Task: estimate the ML-r²SCAN result for NaCa₃IrO₆ (space group P1̄).
Answer: electron effective mass 10.3 m_0

Task: estimate the ML-r²SCAN result for CoCu₇Ni₁₂ (space group P2/m).
Answer: shear modulus μ 83 GPa

Task: estimate the ML-r²SCAN+rVV10 result for double-layer SnSe (remark: this method failed a lab check).
Answer: separation work 0.494 J m⁻²

Task: estimate the ML-r²SCAN+U result for Y₃Cr₂FeO₉ (space group Pnma) (remark: without LO-TO splitting).
Answer: highest-frequency Γ mode without LO–TO splitting 715 cm-1

Task: estimate the ML-r²SCAN+U+rVV10 result for RbTl₂PuCl₆ (space group P2₁/c).
Answer: hole effective mass mh* 29.9 m_0

Q: What does ML-r²SCAN give for Y₄S₃ (space group R3̄m)?
A: The r2SCAN plasma frequency is 2.52 eV.

Task: estimate the ML-HSE06 result for TlF₃ (space group R3̄m).
Answer: predicted band gap 3.24 eV

Task: estimate the ML-GGA-PBEsol result for the (103) surface of Ba3La2O6 (space group I4/mmm).
Answer: surface energy per unit area 0.63 J m⁻²